compound; space group; functional; E_coh [eV/atom]
orthorhombic Mo₂O₃(VO₄)₂; Pnma; ML-r²SCAN; 5.68
orthorhombic SnZn₆Se₈; Ccc2; ML-r2SCAN+rVV10; 3.06
orthorhombic Sr₃Ag₃Pd₁₁Pb; Cmcm; ML-r²SCAN; 3.83
tetragonal IrPd₁₂Pt₁₂Cu₇; P4/mmm; ML-r²SCAN; 4.85